Properties predicted by machine learning for materials that may not exist

We ran ML-r2SCAN on Yb3Dy9B8Pt52 in P6/mmm, #191 and found that its transverse speed of sound is 1.93 km/s.